Estimates for ideal, clean interfaces

formula & method & remark & result \\
\hline
orthorhombic InS (101) with a tetragonal CuAlTe$_2$ (103) overlayer & ML-estimated r2SCAN+rVV10 & - & work per unit area to separate the interface into two free surfaces 0.38 J/m² \\
film of La (111) on LaAlO$_3$ (11−20) & ML-estimated r2SCAN+rVV10 & this method failed a lab check: a work of adhesion's change between two substrates & reversible work per unit area to separate the interface into two free surfaces 1.67 J/m² \\
orthorhombic YF$_3$ (010) with a hexagonal NaO (10-10) overlayer & ML-estimated r2SCAN+rVV10 & - & work per unit area to separate the interface into two free surfaces 1.65 J/m² \\
cubic LiZnN (110) with an orthorhombic Ca$_3$AsN (100) overlayer & ML-estimated r2SCAN+rVV10 & - & work per unit area to separate the interface into two free surfaces 1.4 J/m² \\